Estimates, from a fitted model

ML-estimated thermal conductivity [W/m·K]
AgCo0.61Si1.39S4 is 0.99
CaZn2Bi2 is 2.09
Cs3VMo3H4O15 (C2/m) is 1.04
Gd2.964Ge0.036Fe5O12 is 4.48
K7Fe3Se8 is 1.23
Ru3Ni2S4 is 6.3
Y2Sm2Lu2Si6O21 is 3.31
SnInS3 is 1.12
BaTl2SnSe4 is 0.455
Si0.05Ge0.95O2 is 12.2
BaEu2Ag2GeSe7 is 0.54
Ba2CdSb2 is 0.82
Mg7.8Cd0.2Sn3Ge (Fm-3m, #225) is 2.91
Mn2Te is 3.58
Ca0.11Ba0.89F2 is 2.98
Re3Te4Cl is 1.30